Neural-network predictions for possibly hypothetical materials (not calculations)

- SbBe on amorphous Al2O3: ML-DFT (r2SCAN) (remark: a learned potential made the glass; this method failed a lab check) EWF 3.93 eV
- PrPdHg5 in P4/mmm, tetragonal: ML-DFT (r2SCAN) formation enthalpy -0.37 eV per atom
- trigonal MgBr2(0001)/monoclinic Y2SiO5(20-1), lattice match 2: ML-r2SCAN+rVV10 with HSE06 band edges valence band discontinuity ΔE_v (positive if higher in MgBr2) -0.81 eV
- NiHfGe2O7 in P1: ML-hybrid DFT (HSE06) high-frequency dielectric constant 3.67